* ordered Zn0.5Mg0.5Se (P4/nmm), Ho_Mg center: ML-DD-RSH-CAM (remark: further charges may be stable; 4f levels left out) (+/0) CTL above the VBM 2.47 eV
* Hf3Ge (100)/Sr3SiO5 (110) interface: ML-r²SCAN+rVV10 with HSE06 band edges (remark: this method failed a lab check) φ_Bn 1.76 eV
* LaC6 (P63/mmc), (10-10) surface: an ML model of the study of adsorption in HSE06+D4 (starting from r²SCAN's structures) E_ads of CO (HSE06+D4) -1.53 eV
* 1L MoSSe (S side down) in contact with Pb (100): ML-r²SCAN+rVV10 ideal work of separation (unrelaxed) 0.42 J/m^2